According to ML-DFT (r2SCAN), OsNd2LiO6 [Cmcm, orthorhombic] has an effective mass (holes) of 4.4 mₑ.
At the ML-DFT (r2SCAN) level, the (112) surface of LiAu2Mg [I4/mmm] shows a vacuum work function of 3.99 eV.
According to ML-DFT (r2SCAN), Sc2Pt on CdS(10-10) has an interfacial energy of -1.45 J/m².
At the ML-DFT (PBEsol) level, the (0001) surface plane of V2PH2 [P-3m1, trigonal] shows a surface energy of 1.14 J/m².